Estimated by a model fitted to DFT

Calculations on tetragonal titanium trialuminide (001)/cubic trimolybdenum silicide (100) with ML-r2SCAN+rVV10 yield a work of separation of 3.7 J/m².
With ML-r2SCAN+rVV10, we obtain for Pu2C3-type yttrium sesquicarbide (100)/triclinic Nb2Se9(001) (remark: this method failed a lab check: work of separation) a work of separation of 2.5 J/m².
With ML-r2SCAN+rVV10, we obtain for face-centered cubic actinium(100)/tetragonal tungsten trioxide (001) (remark: this method failed a lab check: work of separation) a work of separation of 3.2 J/m².
With ML-r2SCAN+rVV10, we obtain for cubic vanadium nitride (100)/hexagonal close-packed lutetium(10-11) a work of separation of 2.8 J/m².
Calculations on Fm-3m PtIn2(111) on P63/mmc MoSe2(0001) with ML-r2SCAN+rVV10 (remark: this method failed a lab check: work of separation) yield a work of separation of 0.5 J/m².
Calculations on P-6m2 TaN(11-20) on R-3m B(10-11) with ML-r2SCAN+rVV10 (remark: this method failed a lab check: work of separation) yield a work of separation of 3.7 J/m².
Calculations on orthorhombic hafnium disilicide (010)/cubic sodium bromide (100) with ML-r2SCAN+rVV10 (remark: this method failed a lab check: work of separation) yield a work of separation of 0.5 J/m².
Calculations on tetragonal Sr2Nb5O9(001)/cubic silicon(100) with ML-r2SCAN+rVV10 (remark: this method failed a lab check: work of separation) yield a work of separation of 1.3 J/m².
Calculations on CrB-type tantalum monoboride (010)/cubic trivanadium silicide (100) with ML-r2SCAN+rVV10 yield a work of separation of 5.7 J/m².
Calculations on tetragonal BaNb4O6(001)/rhombohedral KHoS2(10-14) with ML-r2SCAN+rVV10 (remark: this method failed a lab check: work of separation) yield a work of separation of 1.5 J/m².
With ML-r2SCAN+rVV10, we obtain for Zn(0001) on ZrO2-ended BaZrO3(001) (cubic perovskite structure) (remark: this method failed a lab check: a work of adhesion's change between two substrates) a work of separation of 0.7 J/m².
With ML-r2SCAN+rVV10, we obtain for a film of zinc(0001) on matlockite-structured lanthanum oxychloride (001) (remark: this method failed a lab check: a work of adhesion's change between two substrates) a work of separation of 0.3 J/m².
With ML-r2SCAN+rVV10, we obtain for cubic ruthenium aluminide (100)/body-centered cubic sodium(100) a work of separation of 1.8 J/m².
With ML-r2SCAN+rVV10, we obtain for tetragonal tungsten disilicide (001)/rhombohedral KTbS2(10-11) (remark: this method failed a lab check: work of separation) a work of separation of 0.8 J/m².
With ML-r2SCAN+rVV10, we obtain for B1 potassium fluoride (100)/cubic SrN2O6(100) a work of separation of 0.2 J/m².
Calculations on Pnnm CuSe2(010) on Pnma Co2Si(001) with ML-r2SCAN+rVV10 yield a work of separation of 2.7 J/m².